Machine-learning estimates for real and hypothetical materials (not first-principles results).

[ML-HSE06 + spin-orbit coupling] interface of GaAs0.5Sb0.5 with Ge, coherently strained to (001)-oriented InP (remark: this method failed a lab check): electron barrier from the first layer into the second = -0.28 eV
[ML-r2SCAN] amorphous Ga43Se29Zn28 oxide (remark: a learned potential made the glass): static dielectric constant = 10.5
[ML-r2SCAN] LiBr (21-30) surface (space group P63mc): surface energy = 0.22 J/m2
[ML-r²SCAN+rVV10] non-crystalline As21Ga6In5Se68 (remark: a learned potential made the glass): density = 4.57 g/cm³
[ML-r2SCAN] non-crystalline La0.61Ga0.25Y0.07Sr0.07O1.465 (remark: a learned potential made the glass): formation energy = -3.15 eV/atom
[ML-r²SCAN+U+rVV10] Fe4Sb4I3ClO8 (space group Pmm2): shear modulus = 17.9 GPa
[ML-HSE06] ZnP2 (space group Pna21), germanium on the phosphorus site (remark: further charges may be stable): transition level above valence band (0/-1) = 0.81 eV
[ML-r²SCAN with HSE06 band edges] KLi4NbO5 (space group P-1), Ti on Nb's site (remark: further charges may be stable): transition level above valence band (0/-1) = 1.40 eV
[ML-r²SCAN+rVV10 with HSE06 band edges] Ni(111) on CaCO3(10−14) (calcite structure): electron barrier = 3.71 eV
[ML-r2SCAN] amorphous Si77Ti14B9 oxide (remark: a learned potential made the glass): static dielectric constant = 4.53
[ML-r²SCAN+rVV10] Os(0001)/Al-ended 312 MAX-structured Ti3AlC2(0001) (remark: this method failed a lab check): work of separation = 4.59 J/m²
[ML-HSE06 + spin-orbit coupling] interface of In0.375Al0.1875Ga0.4375As with In0.625Al0.375As, coherently strained to (001)-oriented InP (remark: this method failed a lab check): electron barrier from the first layer into the second = 0.11 eV
[ML-r2SCAN] Y6Hf4O17 (space group P2/c), Hf and Y on each other's sites, charge: 0: energy to exchange two nearby atoms = 0.42 eV
[ML-r²SCAN+rVV10 with HSE06 band edges] Fm-3m Cu(100) on Fm-3m MgO(100) (remark: this method failed a lab check): electron barrier = 3.37 eV
[ML-r²SCAN with hybrid band edges] amorphous Ho0.6Ga0.4O1.5 on GaAs (remark: a learned potential made the glass; this method failed a lab check; 4f levels left out): electron barrier = 1.25 eV
[ML-r2SCAN] Y2La2AcN5 (space group C2/m): bulk modulus = 133 GPa